Machine-learning estimates, not calculations

Calculations on Au(001) deposited on anti-rutile-type Ti2N(110) with ML-estimated r²SCAN+rVV10 (remark: this method has passed no lab check, and failed one on pairs that react) yield a separation work of 3.56 J m-2.

With ML-estimated r²SCAN+rVV10, we obtain for P4mm PbTiO3(100) on I4/mmm Dy2O2Te(103) an ideal work of separation (W_sep) of 1.67 J m-2.

With ML-estimated r²SCAN+rVV10, we obtain for Pm-3m SrMg(111) on P-6m2 TaN(10-10) an ideal work of separation (W_sep) of 1.84 J m-2.

Calculations on the TaSi2(10-10) (P6_422)/Li2AgSb(110) (F-43m) interface with ML-estimated r²SCAN+rVV10 (remark: this method failed a lab check: work of separation) yield an ideal work of separation (W_sep) of 1.91 J m-2.

With ML-estimated r²SCAN+rVV10, we obtain for the CoSn2(101) (I4/mcm)/Zr2Ni(101) (I4/mcm) interface an ideal work of separation (W_sep) of 3.37 J m-2.

Calculations on I4/mmm VNi3(101) on I41/amd WB(001) with ML-estimated r²SCAN+rVV10 yield an ideal work of separation (W_sep) of 5.26 J m-2.

Calculations on the Cu2ZnSnS4(100) (I-4)/ZnO(11-20) (P6_3mc) interface with ML-estimated r²SCAN+rVV10 yield an ideal work of separation (W_sep) of 1 J m-2.

With ML-estimated r²SCAN+rVV10, we obtain for the Ti2AlC(0001) (P6_3/mmc)/BaCu2S2(101) (Pnma) interface (remark: this method failed a lab check: work of separation) an ideal work of separation (W_sep) of 2.83 J m-2.